ZnCaO₂ (Pnma, no. 62) by ML-DFT (r2SCAN) -> estimated Eg (direct) 2.70 eV
Cr₆Ba₂O₁₁ (Pnnm, no. 58) by ML-r²SCAN+U -> estimated Eg (direct) 2.20 eV
ScMgFrF₆ (Imma, no. 74) by ML-DFT (r2SCAN) -> estimated Eg (direct) 7.15 eV
InZnSbSe (R3m, no. 160) by ML-hybrid DFT (HSE06) -> estimated Eg (direct) 0.58 eV
Y6NiSi2S14 (P3) by ML-hybrid DFT (HSE06) -> estimated Eg (direct) 2.95 eV
Sr6Ca3Ti2SbO14 (C2/m) by ML-hybrid DFT (HSE06) -> estimated Eg (direct) 1.19 eV
Mo₃Hf₅O₁₉ (C2, no. 5) by ML-hybrid DFT (HSE06) -> estimated Eg (direct) 3.90 eV
Mg₅Si₂GeI₂O₁₄ (P1̄, no. 2) by ML-DFT (r2SCAN) -> estimated Eg (direct) 2.96 eV
Mn₁₃O₂₀ (I23, no. 197) by ML-hybrid DFT (HSE06) -> estimated Eg (direct) 1.85 eV
MgCaS₂F₂ (Cmm2, no. 35) by ML-DFT (r2SCAN) -> estimated Eg (direct) 2.17 eV
Ag2SiS3 (P21/c) by ML-r²SCAN+rVV10 -> estimated Eg (direct) 1.96 eV
Zn₂MgTe₃ (Cc, no. 9) by ML-DFT (r2SCAN) -> estimated Eg (direct) 2.15 eV